According to ML-r2SCAN, Cd14SnSb (P3m1) has a cohesive energy of 1.7 eV per atom. According to ML-r2SCAN, KGdMo2O8 (P2/c) has a cohesive energy of 5.8 eV per atom. At the ML-r2SCAN level, Al2RuO5 (Cmcm) shows a cohesive energy of 5.9 eV per atom. At the ML-r2SCAN level, YCo2MoPt3 (R-3m) shows a cohesive energy of 5.6 eV per atom.